ML-r²SCAN+U and HSE06 gives Ca3TaCr2Si2O12 in C2/c, #15 a static dielectric constant of 14.3.

ML-r²SCAN and r²SCAN+rVV10 predicts that SrAs2S4 in R-3m, #166 has a static dielectric constant of 87.

ML-r²SCAN and r²SCAN+rVV10 predicts that Mg15SnTe16 in I-43m has a static dielectric constant of 8.1.

ML-r²SCAN+U and HSE06 gives Mg2Mn(AsO4)2 in P21/c, #14 a static dielectric constant of 6.8.

ML-DFT-r2SCAN gives CaGa2SiO6 in C2, #5 a static dielectric constant of 9.5.

ML-r²SCANh gives RbGdTe2O8 in C2/c, #15 a static dielectric constant of 10.7.

ML-r²SCAN and r²SCAN+rVV10 predicts that FrRbEr2Te4 in Cc, #9 has a static dielectric constant of 12.5.

ML-r²SCAN+U, with HSE06's ε∞ predicts that BaRaZrPoO6 in Pm, #6 has a static dielectric constant of 51.3.

ML-DFT-r2SCAN predicts that AgSnO(AsO4) in C2/c has a static dielectric constant of 10.7.

ML-DFT-r2SCAN predicts that PbAg2O2 in P-3m1 has a static dielectric constant of 31.2.

ML-r²SCAN+U and HSE06 predicts that La3BO6 in Cmc21, #36 has a static dielectric constant of 17.2.

ML-DFT-r2SCAN predicts that Na6Ag3SO2F3 in Pm-3m, #221 has a static dielectric constant of 9.8.

ML-DFT-HSE06 gives Li2MnSi4O10 in P-1 a static dielectric constant of 5.83.

ML-r²SCAN and r²SCAN+rVV10 gives Li2InGaTe4 in I-4, #82 a static dielectric constant of 9.0.

ML-DFT-r2SCAN gives Ba10Ge3Pb2Se15F10 in Pnma, #62 a static dielectric constant of 13.0.

ML-r²SCAN+U and HSE06 predicts that Fe2O2(WO3) in P21/c, #14 has a static dielectric constant of 16.8.

ML-DFT-r2SCAN predicts that CoGaAl2O6 in R3, #146 has a static dielectric constant of 11.1.

ML-r²SCAN and r²SCAN+rVV10 gives C4N3O in R3m a static dielectric constant of 3.62.

ML-DFT-r2SCAN gives PrBiTe3 in Pna21, #33 a static dielectric constant of 34.6.

ML-PBE0 predicts that Si5Hg3O13 in Imma, #74 has a static dielectric constant of 7.4.

ML-r²SCAN and r²SCAN+rVV10 gives TlMnScSe3 in C2221, #20 a static dielectric constant of 21.5.

ML-r²SCAN+U and HSE06 predicts that Sr2YWO6 in Cc, #9 has a static dielectric constant of 24.8.

ML-DFT-r2SCAN predicts that Sr3H5Cl in Cmcm has a static dielectric constant of 10.6.

ML-r²SCAN and r²SCAN+rVV10 predicts that Rb2Li4VSbS8 in P-42m, #111 has a static dielectric constant of 6.8.